Machine-learning estimates, not calculations

Within ML-estimated r2SCAN+rVV10, cubic Cu₃Au(100) grown on cubic BeSe(100) (remark: this method failed a lab check: work of separation) is found to have an ideal work of separation of 1.57 J m-2.
Im-3m V(100) on Imm2 Cu2GeTe3(121) was studied in ML-estimated r2SCAN+rVV10, where its ideal work of separation equals 3.01 J m-2.
L12 Ni₃Si(110) grown on cubic V₃Si(110) was studied in ML-estimated r2SCAN+rVV10, where its ideal work of separation equals 5.8 J m-2.
Within ML-estimated r2SCAN+rVV10, rhombohedral Sr₂NBr(0001) grown on zircon-type ZrSiO₄(100) is found to have an ideal work of separation of 0.27 J m-2.
Pm-3m TbHg(100) on P-3m1 La2O2Se(0001) was studied in ML-estimated r2SCAN+rVV10 (remark: this method failed a lab check: work of separation), where its ideal work of separation equals 1.61 J m-2.
orthorhombic BaAg₂(011) grown on body-centered tetragonal In(101) was studied in ML-estimated r2SCAN+rVV10, where its ideal work of separation equals 1.14 J m-2.
Pm-3m YPd3(111) on Cmcm YGe(010) was studied in ML-estimated r2SCAN+rVV10, where its ideal work of separation equals 2.52 J m-2.
R-3m NaLuS2(10-14) on Pnma NdScO3(101) was studied in ML-estimated r2SCAN+rVV10, where its ideal work of separation equals 1.39 J m-2.